Approximate values from a learned model (not simulated directly):

When the NiSi2 (111)/ML PdS2 contact is calculated with ML-r²SCAN+rVV10, the unrelaxed W_sep is 1.1 J/m^2.
We ran ML-r²SCAN+rVV10 on the Fe (110)/ML arsenene contact and found that its unrelaxed W_sep is 1.8 J/m^2.
When the Ir (110)/ML GaTe contact is calculated with ML-r²SCAN+rVV10, the unrelaxed W_sep is 1.6 J/m^2.
We ran ML-r²SCAN+rVV10 on monolayer GaS on TaSe2 and found that its unrelaxed W_sep is 0.3 J/m^2.
When the Ta (111)/ML BiOBr contact is calculated with ML-r²SCAN+rVV10, the unrelaxed W_sep is 0.8 J/m^2.
We ran ML-r²SCAN+rVV10 on the Zn (0001)/ML HfS2 contact and found that its unrelaxed W_sep is 0.5 J/m^2.
We ran ML-r²SCAN+rVV10 on monolayer MoSe2 on TiTe2 and found that its unrelaxed W_sep is 0.3 J/m^2.
When monolayer phosphorene on Pt(111) is calculated with ML-r²SCAN+rVV10, the unrelaxed W_sep is 3.0 J/m^2.
We ran ML-r²SCAN+rVV10 on the TaS2/ML h-BN contact and found that its unrelaxed W_sep is 0.3 J/m^2.
We ran ML-r²SCAN+rVV10 on the TiN (110)/ML WS2 contact and found that its unrelaxed W_sep is 1.1 J/m^2.
When the RhTe2/ML Sb2Te3 contact is calculated with ML-r²SCAN+rVV10, the unrelaxed W_sep is 0.4 J/m^2.
When monolayer phosphorene on AuAl2(111) is calculated with ML-r²SCAN+rVV10, the unrelaxed W_sep is 1.0 J/m^2.
When the As (01-12)/ML InSe contact is calculated with ML-r²SCAN+rVV10, the unrelaxed W_sep is 0.3 J/m^2.
When the In (001)/ML ZrSe2 contact is calculated with ML-r²SCAN+rVV10, the unrelaxed W_sep is 0.5 J/m^2.
We ran ML-r²SCAN+rVV10 on the Re (10-10)/ML PbI2 contact and found that its unrelaxed W_sep is 0.7 J/m^2.
When the Co (0001)/ML PbI2 contact is calculated with ML-r²SCAN+rVV10, the unrelaxed W_sep is 0.6 J/m^2.
When the Sc (0001)/ML MoTe2 contact is calculated with ML-r²SCAN+rVV10, the unrelaxed W_sep is 1.6 J/m^2.
We ran ML-r²SCAN+rVV10 on the TiSe2/ML InSe contact and found that its unrelaxed W_sep is 0.2 J/m^2.
We ran ML-r²SCAN+rVV10 on the Ti2CCl2/ML WSSe (Se side down) contact and found that its unrelaxed W_sep is 0.3 J/m^2.
When the Co (10-10)/ML BiOCl contact is calculated with ML-r²SCAN+rVV10, the unrelaxed W_sep is 0.5 J/m^2.
When the ZrSiS/ML PtSe2 contact is calculated with ML-r²SCAN+rVV10, the unrelaxed W_sep is 0.3 J/m^2.
We ran ML-r²SCAN+rVV10 on the NiSi2 (110)/ML GeSe contact and found that its unrelaxed W_sep is 0.7 J/m^2.
We ran ML-r²SCAN+rVV10 on the Fe (110)/ML MoTe2 contact and found that its unrelaxed W_sep is 1.4 J/m^2.
We ran ML-r²SCAN+rVV10 on the Co (0001)/ML PdS2 contact and found that its unrelaxed W_sep is 2.2 J/m^2.
We ran ML-r²SCAN+rVV10 on the Au (100)/ML TiS3 contact and found that its unrelaxed W_sep is 0.7 J/m^2.
We ran ML-r²SCAN+rVV10 on the W (110)/ML SnS contact and found that its unrelaxed W_sep is 3.8 J/m^2.
When the RhTe2/ML BiOCl contact is calculated with ML-r²SCAN+rVV10, the unrelaxed W_sep is 0.2 J/m^2.
We ran ML-r²SCAN+rVV10 on monolayer BiOCl on Pd(110) and found that its unrelaxed W_sep is 0.8 J/m^2.
When the Ti (0001)/ML Bi2Se3 contact is calculated with ML-r²SCAN+rVV10, the unrelaxed W_sep is 5.7 J/m^2.
We ran ML-r²SCAN+rVV10 on monolayer SnS2 on Cu(100) and found that its unrelaxed W_sep is 3.9 J/m^2.
We ran ML-r²SCAN+rVV10 on the HfN (100)/ML h-BN contact and found that its unrelaxed W_sep is 0.5 J/m^2.
When the ZrSiS/ML Bi2Te3 contact is calculated with ML-r²SCAN+rVV10, the unrelaxed W_sep is 0.3 J/m^2.